# Surrogate-model predictions (not calculations)

Task: estimate the ML model of the study of a defect (r²SCAN, against HSE06's band edges, with one trapped carrier's self-interaction removed) result for H at an interstitial site (H<sub>i</sub>) in MgZr<sub>3</sub>Sn<sub>3</sub>O<sub>13</sub> (magnesium zirconium tin oxide) [No. 173] (remark: further charges may be stable).
Answer: defect formation energy E<sub>f</sub> (E<sub>F</sub> at midgap, most favorable chemical potentials) -0.15 eV

Q: What does ML-r²SCAN with HSE06 band edges give for a Cs interstitial (Cs<sub>i</sub>) in CsLiZnS<sub>2</sub> (cesium lithium zinc sulfide) [No. 119] (in the growth that favours it most) (remark: further charges may be stable)?
A: The formation energy for E<sub>F</sub> in the middle of the band gap is 2.92 eV.

Task: estimate the ML-r²SCAN+rVV10 with HSE06 band edges result for Tm on Ra's site in Ra2OTe [P4/nmm] (in the growth that favours it most) (remark: further charges may be stable).
Answer: formation energy for E<sub>F</sub> in the middle of the band gap -0.21 eV

Task: estimate the ML model of the study of a defect (r²SCAN, against HSE06's band edges) result for In substituting for Cu (In<sub>Cu</sub>) in KCu<sub>2</sub>AlO<sub>6</sub> (potassium copper aluminum oxide) [No. 148] (remark: further charges may be stable).
Answer: defect formation energy E<sub>f</sub> (E<sub>F</sub> at midgap, most favorable chemical potentials) 1.63 eV

Task: estimate the ML-r²SCAN+rVV10 with HSE06 band edges result for F substituting for Te (F<sub>Te</sub>) in Al<sub>2</sub>Te<sub>5</sub> (aluminum telluride) [No. 12] (in the growth that favours it most) (remark: further charges may be stable).
Answer: formation energy for E<sub>F</sub> in the middle of the band gap 1.33 eV

Task: estimate the ML model of the study of a defect (r²SCAN+rVV10, against HSE06's band edges) result for Dy substituting for Ca (Dy<sub>Ca</sub>) in SnCaB<sub>2</sub>S<sub>6</sub> [No. 148] (remark: further charges may be stable).
Answer: defect formation energy E<sub>f</sub> (E<sub>F</sub> at midgap, most favorable chemical potentials) 0.01 eV

Q: What does ML-r²SCAN+rVV10 with HSE06 band edges give for N substituting for Se (N<sub>Se</sub>) in Ba<sub>2</sub>MnZrSe<sub>5</sub> (barium manganese zirconium selenide) [No. 36] (in the growth that favours it most) (remark: further charges may be stable)?
A: The formation energy for E<sub>F</sub> in the middle of the band gap is 2.17 eV.

Q: What does ML-r²SCAN with HSE06 band edges give for H at an interstitial site (H<sub>i</sub>) in GaCdAsS [No. 160] (in the growth that favours it most) (remark: further charges may be stable)?
A: The formation energy for E<sub>F</sub> in the middle of the band gap is 1.46 eV.

Q: What does an ML model of the study of a defect (r²SCAN, against HSE06's band edges) give for interstitial Be in InP [F-43m] (remark: further charges may be stable)?
A: The defect formation energy E<sub>f</sub> (E<sub>F</sub> at midgap, most favorable chemical potentials) is 1.54 eV.

Q: What does an ML model of the study of a defect (r²SCAN, against HSE06's band edges) give for Li at an interstitial site (Li<sub>i</sub>) in Si<sub>2</sub>BAs [No. 122] (remark: further charges may be stable)?
A: The defect formation energy E<sub>f</sub> (E<sub>F</sub> at midgap, most favorable chemical potentials) is 0.95 eV.

Q: What does ML-r²SCAN with HSE06 band edges give for Al substituting for Mg (Al<sub>Mg</sub>) in MgZn<sub>3</sub>Se<sub>4</sub> (magnesium zinc selenide) [No. 215] (in the growth that favours it most) (remark: further charges may be stable)?
A: The formation energy for E<sub>F</sub> in the middle of the band gap is -0.51 eV.

Q: What does ML-r²SCAN with HSE06 band edges give for Nb on Hf's site in Hf2N2S [P-3m1] (in the growth that favours it most) (remark: further charges may be stable)?
A: The formation energy for E<sub>F</sub> in the middle of the band gap is 0.54 eV.

Q: What does an ML model of the study of a defect (r²SCAN+rVV10, against HSE06's band edges, with one trapped carrier's self-interaction removed) give for Se substituting for Br (Se<sub>Br</sub>) in Sn<sub>2</sub>Rb<sub>6</sub>O<sub>3</sub>Br<sub>4</sub> [No. 164] (remark: further charges may be stable)?
A: The defect formation energy E<sub>f</sub> (E<sub>F</sub> at midgap, most favorable chemical potentials) is 0.23 eV.

Q: What does ML-r²SCAN with HSE06 band edges give for K substituting for Ba (K<sub>Ba</sub>) in Ga<sub>2</sub>BaGe<sub>2</sub>O<sub>8</sub> [No. 14] (in the growth that favours it most) (remark: further charges may be stable)?
A: The formation energy for E<sub>F</sub> in the middle of the band gap is 0.98 eV.

Q: What does ML-r²SCAN with HSE06 band edges give for F substituting for Se (F<sub>Se</sub>) in CdMg<sub>2</sub>Se<sub>2</sub>S [No. 36] (in the growth that favours it most) (remark: further charges may be stable)?
A: The formation energy for E<sub>F</sub> in the middle of the band gap is 1.10 eV.

Q: What does ML-r²SCAN with HSE06 band edges give for antisite Ba on the Ca sublattice (Ba<sub>Ca</sub>) in BaCaSe<sub>2</sub>O<sub>8</sub> [No. 148] (in the growth that favours it most) (remark: further charges may be stable)?
A: The formation energy for E<sub>F</sub> in the middle of the band gap is 0.65 eV.

Q: What does ML-r²SCAN with HSE06 band edges give for Mg substituting for Ag (Mg<sub>Ag</sub>) in In<sub>2</sub>Ag<sub>2</sub>TeSe<sub>3</sub> [No. 5] (in the growth that favours it most) (remark: further charges may be stable)?
A: The formation energy for E<sub>F</sub> in the middle of the band gap is 0.26 eV.

Q: What does ML-r²SCAN with HSE06 band edges give for Mg substituting for Al (Mg<sub>Al</sub>) in Rh2O3(II)-type Al<sub>2</sub>O<sub>3</sub> (in the growth that favours it most) (remark: further charges may be stable)?
A: The formation energy for E<sub>F</sub> in the middle of the band gap is 0.39 eV.

Q: What does ML-r²SCAN with HSE06 band edges give for H at an interstitial site (H<sub>i</sub>) in double perovskite NbTmBa<sub>2</sub>O<sub>6</sub> (in the growth that favours it most) (remark: further charges may be stable)?
A: The formation energy for E<sub>F</sub> in the middle of the band gap is 0.72 eV.

Task: estimate the ML-r²SCAN with HSE06 band edges result for H at an interstitial site (H<sub>i</sub>) in Si [No. 227] (in the growth that favours it most) (remark: further charges may be stable).
Answer: formation energy for E<sub>F</sub> in the middle of the band gap 2.14 eV

Q: What does an ML model of the study of a defect (r²SCAN, against HSE06's band edges, with one trapped carrier's self-interaction removed) give for S at an interstitial site (S<sub>i</sub>) in Sb<sub>2</sub>MoO<sub>6</sub> [No. 41] (remark: further charges may be stable)?
A: The defect formation energy E<sub>f</sub> (E<sub>F</sub> at midgap, most favorable chemical potentials) is 1.20 eV.

Q: What does ML-r²SCAN with HSE06 band edges give for interstitial Mg in MgB2C2 [Cmce] (in the growth that favours it most) (remark: further charges may be stable)?
A: The formation energy for E<sub>F</sub> in the middle of the band gap is 1.30 eV.

Q: What does ML-r²SCAN with HSE06 band edges give for antisite Nd on the Bi sublattice (Nd<sub>Bi</sub>) in Bi<sub>4</sub>HgCu<sub>3</sub>Nd<sub>3</sub>P<sub>2</sub> [No. 220] (in the growth that favours it most) (remark: further charges may be stable)?
A: The formation energy for E<sub>F</sub> in the middle of the band gap is 2.47 eV.

Task: estimate the ML-r²SCAN with HSE06 band edges result for Lu substituting for vanadium (Lu<sub>V</sub>) in ordered inverse spinel VMg<sub>2</sub>O<sub>4</sub> [No. 91] (in the growth that favours it most) (remark: further charges may be stable).
Answer: formation energy for E<sub>F</sub> in the middle of the band gap 2.29 eV

Q: What does ML-r²SCAN with HSE06 band edges give for In on Cd's site in CdZnS2 [Pmc21] (in the growth that favours it most) (remark: further charges may be stable)?
A: The formation energy for E<sub>F</sub> in the middle of the band gap is -0.37 eV.

Q: What does ML-r²SCAN+rVV10 with HSE06 band edges give for Tm substituting for Sr (Tm<sub>Sr</sub>) in Sr<sub>4</sub>As<sub>2</sub>O [No. 139] (in the growth that favours it most) (remark: further charges may be stable)?
A: The formation energy for E<sub>F</sub> in the middle of the band gap is -0.06 eV.

Task: estimate the ML-r²SCAN with HSE06 band edges result for antisite S on the Sb sublattice (S<sub>Sb</sub>) in enargite-type Cu<sub>3</sub>SbS<sub>4</sub> (in the growth that favours it most) (remark: further charges may be stable).
Answer: formation energy for E<sub>F</sub> in the middle of the band gap 1.54 eV

Q: What does ML-r²SCAN+rVV10 with HSE06 band edges give for a vacant Se site (Va<sub>Se</sub>) in RbSeS<sub>2</sub> [No. 1] (in the growth that favours it most) (remark: further charges may be stable)?
A: The formation energy for E<sub>F</sub> in the middle of the band gap is 0.41 eV.

Q: What does ML-r²SCAN+rVV10 with HSE06 band edges give for Te on S's site in Zn2TeH19C15S7 [Cm] (in the growth that favours it most) (remark: further charges may be stable)?
A: The formation energy for E<sub>F</sub> in the middle of the band gap is 0.11 eV.

Q: What does ML-r²SCAN with HSE06 band edges give for F substituting for Te (F<sub>Te</sub>) in CdTe (cadmium telluride) [No. 186] (in the growth that favours it most) (remark: further charges may be stable)?
A: The formation energy for E<sub>F</sub> in the middle of the band gap is 1.32 eV.

Q: What does an ML model of the study of a defect (r²SCAN, against HSE06's band edges) give for interstitial H in Ba3Sr9Bi4I4Br8 [C2] (remark: further charges may be stable)?
A: The defect formation energy E<sub>f</sub> (E<sub>F</sub> at midgap, most favorable chemical potentials) is 1.10 eV.